Estimated by a model fitted to DFT

Q: What does ML-r²SCAN give for Se migration by the vacancy mechanism in Al2O3 in C2/m (θ-phase, on O's site, paired with a vacancy of O, charge +2)?
A: The migration barrier is 2.59 eV.

Q: What does ML-HSE give for Te hopping between interstitial positions in diamond-cubic carbon (q = 0)?
A: The migration barrier is 5.91 eV.